Properties predicted by machine learning for materials that may not exist (not first-principles results):

ML-r2SCAN+rVV10 gives La2O3(01-11) [P-3m1] covered by MoP(0001) [P-6m2] (remark: this method failed a lab check) a work of separation of 1.75 J/m².
ML-r2SCAN gives CaPd3As2 (C2/m) a shear modulus of 33.5 GPa.